Machine-learning estimates, not calculations

Nb(110) on RuSi(110) (caesium chloride structure) | estimated r2SCAN+rVV10 (remark: this method has passed no lab check, and failed one on pairs that react) | ideal work of separation 4.2 J/m2
Cd(0001) on MgF2(110) (rutile structure) | estimated r2SCAN+rVV10 (remark: this method failed a lab check: a work of adhesion's change between two substrates) | ideal work of separation 0.3 J/m2
hexagonal Ta2GaC(0001) on top of monoclinic GdTaO4(001) | estimated r2SCAN+rVV10 (remark: this method failed a lab check: work of separation) | ideal work of separation 2.1 J/m2
Pm-3m SrHg(111) on C2/m ZnV2O6(001) | estimated r2SCAN+rVV10 (remark: this method failed a lab check: work of separation) | ideal work of separation 2.1 J/m2
cubic NbRh3(111) on top of monoclinic MoO2(100) | estimated r2SCAN+rVV10 | ideal work of separation 2.7 J/m2
cubic C(110) on top of cubic ZnSe2(110) | estimated r2SCAN+rVV10 | ideal work of separation 1.5 J/m2
rhombohedral MnTiO3(0001) on top of rhombohedral B(10-11) | estimated r2SCAN+rVV10 | ideal work of separation 2.9 J/m2
P63/mmc Ti2GaN(0001) on Immm CsO(011) | estimated r2SCAN+rVV10 (remark: this method failed a lab check: work of separation) | ideal work of separation 0.4 J/m2